Q: What does ML-DFT (r2SCAN) give for YPdCuZn (R3m)?
A: The plasma frequency is 5.69 eV.

Q: What does ML-DFT (r2SCAN) give for Ti$_{6}$RuSi (Amm2)?
A: The plasma frequency is 2.06 eV.

Task: estimate the ML-DFT (r2SCAN) result for Y$_{3}$Gd$_{4}$Ge$_{4}$ (Immm).
Answer: plasma frequency 1.83 eV

Task: estimate the ML-DFT (r2SCAN) result for Fe$_{2}$Te$_{8}$Ru$_{3}$Rh$_{17}$ (Pnnn).
Answer: plasma frequency 2.20 eV